# Machine-learning estimates for known or invented materials

With ML-r2SCAN+rVV10, we obtain for Cd5P2I4 in C2/m, No. 12 a hole mass of 0.95 m_e.
Calculations on BePtF6 in R-3m, No. 166 with ML-r2SCAN meta-GGA yield a hole mass of 6.1 m_e.
With ML-r2SCAN+rVV10, we obtain for Al8Ga4Si3C12 in P-1, No. 2 a hole mass of 1.19 m_e.
With ML-r2SCAN+U, we obtain for Ca3Ni2AgF9 in P-1 a hole mass of 7.8 m_e.
With ML-r2SCAN+rVV10, averaged at 300 K, we obtain for Na2Tm2US6 in C2/m, No. 12 a mean hole mass of 16.8 mₑ.
With ML-HSE06 with spin-orbit coupling where it matters, averaged at 300 K, over all directions, we obtain for Tl2MgPtSe4 in I-42m, No. 121 a mean hole mass in HSE06 of 0.62 mₑ.
With ML-r2SCAN+U, we obtain for CaFe2WSb(PO4)6 in P1, No. 1 a hole mass of 15.7 m_e.
Calculations on Rb3TaNbAg3O8 in R3 with ML-r2SCAN meta-GGA yield a hole mass of 2.31 m_e.
Calculations on C10H17NO in P-1, No. 2 with ML-r2SCAN+rVV10 yield a hole mass of 9.8 m_e.
With ML-r2SCAN+rVV10, we obtain for KTlAgCl6 in C2, No. 5 a hole mass of 12.8 m_e.
Calculations on Li6NiBr8 in Fm-3m, No. 225 with ML-r2SCAN+U+rVV10 yield a hole mass of 1.70 m_e.
Calculations on Cs2Mn3Cl8 in C2/m with ML-r2SCAN+U+rVV10 yield a hole mass of 12.2 m_e.
With ML-r2SCAN meta-GGA, we obtain for Ag2HfTeO6 in Fm-3m a hole mass of 2.70 m_e.
With ML-r2SCAN meta-GGA, we obtain for BaZnSbTe4 in P-1, No. 2 a hole mass of 0.78 m_e.
Calculations on KTeF5 in Pnma, No. 62 with ML-r2SCAN meta-GGA yield a hole mass of 7.5 m_e.
Calculations on Zn5Cu3Sb4P6O33 in P2_1/c, No. 14 with ML-r2SCAN meta-GGA yield a hole mass of 12.3 m_e.